These calculated values have been blurred a little, so none is exact

[approximate HSE06] wurtzite GaN, nearest-neighbour pair of interstitial N and substitutional Ge on the Ga site: energy gain upon Ge_Ga(+1) + N_i(-1) → Ge_Ga–N_i(0) = 1.13 eV
[approximate r2SCAN] 3C-SiC, interstitially diffusing S in charge state 0 (remark: r2SCAN's barrier changed by +0.32 eV from the smaller supercell to the larger, so it may not be converged in the cell's size): rate-limiting migration barrier (in all three dimensions) = 1.18 eV
[approximate HSE06] diamond cubic Si (Fd-3m), single Au atom replacing Si next to In substituting for Si: E(0/-1) − E_VBM = 0.58 eV
[approximate HSE06] α-quartz SiO2, one F atom in an interstitial position and one P atom in place of a host Si atom side by side (remark: P_Si–F_i(0) is lower with its parts further apart; F_i can rearrange into a lower defect): binding energy (positive if they attract) (P_Si(+1) + F_i(-1) → P_Si–F_i(0)) = 1.2 eV
[approximate HSE06] HfZrO4 (Pc), Al on the Zr site next to a N_O substitution, an ordered alloy (remark: the host may rearrange around Al_Zr–N_O(+4)): +4/+3 level, VBM-referenced = 0.51 eV
[approximate HSE06] Ge-I, Bi on Ge's site next to P on Ge's site: E_B (neutral) = 0.41 eV
[approximate HSE06] theta-Al2O3, complex of the O vacancy and a vacant O site (remark: v_O–v_O(+4) has rearranged away from the named sites; v_O–v_O(+4) may not be converged): (+4/+2) level measured from the valence band maximum = 2.41 eV
[approximate HSE06] Ga2O3 (C2/m), Ta atom at an interstitial site in charge state +5, β-phase (remark: In r2SCAN a form with the displaced host atom further from the guest, or the host further rearranged, lies up to 0.3 eV below the lowest compact form; The r2SCAN search in 240 sites also met a path whose top is at only about 1.6 eV): migration enthalpy (along [0 1 0]) = 1.85 eV
[approximate HSE06] monoclinic ZrO2 (P21/c), V_O defect as a nearest neighbour of one F atom in place of a host O atom: energy of the +2/+1 transition above the valence band top = 3.53 eV
[approximate HSE06] o-HfO2 (Pca21), Mg_Hf-Sc_Hf complex (remark: the host may rearrange around Mg_Hf–Sc_Hf(+1); the host may rearrange around Mg_Hf(+1)): pair binding energy (Mg_Hf(+1) + Sc_Hf(0) → Mg_Hf–Sc_Hf(+1)) = 0.96 eV
[approximate HSE06] TiO2, +3 state of O-site Cl with an adjacent O vacancy, anatase (remark: The r2SCAN search in 96 sites also met a path whose top is at only about 1.5 eV): energy barrier for diffusion (excluding formation) (in all three dimensions) = 2.09 eV